AgBeGaTe3 (C2221) was studied in ML-r2SCAN+rVV10, where its bulk modulus B equals 53 GPa.
CsTa₁₃Nb₈Si₁₄N₄₂ (P-6) was studied in ML-r²SCAN, where its bulk modulus B equals 94 GPa.
Within ML-r2SCAN+U, Sc₁₄Mn₇Fe₈HO₄₄ (Ibca) is found to have a bulk modulus B of 182 GPa.
rubidium tellurate (P2₁/c) was studied in ML-r2SCAN+rVV10, where its bulk modulus B equals 31.9 GPa.
Within ML-r²SCAN, K2N2S (C2/c) is found to have a bulk modulus B of 17.4 GPa.
Within ML-r2SCAN+D4, LiMgBi (Pnma) is found to have a bulk modulus B of 34.7 GPa.
Within ML-r2SCAN+rVV10, Ba₂CaAl₂Sb₄ (C2/m) is found to have a bulk modulus B of 37.6 GPa.
Within ML-r²SCAN, NaLi₂SiF₈ (P2/m) is found to have a bulk modulus B of 38.1 GPa.
Within ML-r²SCAN, Ni₈Pd₁₈Pt₇ (Pca2₁) is found to have a bulk modulus B of 201 GPa.
GdAt₂Cl (C2/m) was studied in ML-r2SCAN+rVV10, where its bulk modulus B equals 12.7 GPa.
Sr2Ir3Ga9 (C2/c) was studied in ML-r²SCAN, where its bulk modulus B equals 109 GPa.
Within ML-r²SCAN, RhCuIn₂ (P6₃/mmc) is found to have a bulk modulus B of 124 GPa.
Within ML-r²SCAN, K₃Rb₉Bi₂₀O₃₆ (C2) is found to have a bulk modulus B of 27.8 GPa.
LaLu₃Sn₈Ir₁₀Pt (P4/nmm) was studied in ML-r²SCAN, where its bulk modulus B equals 161 GPa.
Sc₄Ir₂PdZn (R-3m) was studied in ML-r²SCAN, where its bulk modulus B equals 138 GPa.
MgV₃In₂AgPbO₁₃ (P2₁/m) was studied in ML-r²SCAN, where its bulk modulus B equals 96 GPa.